Machine-learning estimates (not first-principles results).

Crystal; Space group; Method; Result
Al4GeC4; P6_3mc, hexagonal; ML-DFT (r2SCAN); r2SCAN-calculated ε_inf 7.30
ordered Sr0.75Ca0.25CuO2; P-4, tetragonal; ML-r²SCAN+U and HSE06; high-frequency dielectric constant 4.78
Zr2P2S6; Cmc2_1, orthorhombic; ML-HSEsol; high-frequency dielectric constant 7.09
TaZrO4; P2_1/c, monoclinic; ML-hybrid DFT (HSE06); high-frequency dielectric constant 6.44
W2MoMn2LaO12; P321, trigonal; ML-DFT (r2SCAN); r2SCAN-calculated ε_inf 5.22
IrZrBa4O8; Cmmm, orthorhombic; ML-hybrid DFT (HSE06); high-frequency dielectric constant 4.40
BeZn3Se4; Pmn21; ML-r²SCAN and r²SCAN+rVV10; high-frequency dielectric constant 6.20
SnAg2BaS4; P3_121, trigonal; ML-DFT (r2SCAN); r2SCAN-calculated ε_inf 6.04
ScGa(BO3)2; R-3; ML-DFT (r2SCAN); high-frequency dielectric constant 3.55
Sr6LuGaB6O18; P-1, triclinic; ML-hybrid DFT (HSE06); high-frequency dielectric constant 2.93
ReBaO3; Pm-3m, cubic; ML-HSE06, on the structure from r²SCAN+U; high-frequency dielectric constant 6.32
PtSe2; R-3m, rhombohedral; ML-HSE06, on the structure from r²SCAN+D4; optical dielectric constant ε_∞ calculated with HSE06 13.1